Rough figures, taken from calculations and perturbed at random.

We consider Hf hopping between interstitial positions in GaN (q=+4) (remark: In r2SCAN a form with the displaced host atom further from the guest, or the host further rearranged, lies up to 0.2 eV below the lowest compact form), for which the approximate r2SCAN meta-GGA upper limit of the migration energy for three-dimensional diffusion is about 2.88 eV.
Next is Li hopping between interstitial positions in ordered crystalline InGaZnO4 (q=+1), where approximate r2SCAN meta-GGA puts the E_m in the (0 0 1) plane (upper bound) at about 0.64 eV.
For the upper limit of the migration energy for three-dimensional diffusion for K hopping between interstitial positions in θ-Al2O3 (q=+1), the approximate r2SCAN meta-GGA value is about 3.33 eV.
Modelling Cu migration by the interstitial mechanism in HfSiO4 (I41/amd, zircon-type, charge +1) with approximate r2SCAN meta-GGA, one finds that the upper limit of the migration energy for three-dimensional diffusion is 2.0 eV.
With the approximate r2SCAN meta-GGA functional, the E_m in the (0 0 1) plane (upper bound) for H migration by the interstitial mechanism in Al2O3 (C2/m, θ-phase, charge -1) works out to about 1.7 eV.
The predicted upper limit of the migration energy for three-dimensional diffusion for Ti migration by the interstitial mechanism in YF3 (Pnma, orthorhombic, charge +2, unpaired electrons: 2), using approximate r2SCAN meta-GGA, is 2.53 eV.
In approximate r2SCAN meta-GGA, the upper limit of the migration energy for three-dimensional diffusion associated with Ga migration by the interstitial mechanism in YOF (R-3m, rhombohedral, charge +1) is 2.12 eV.
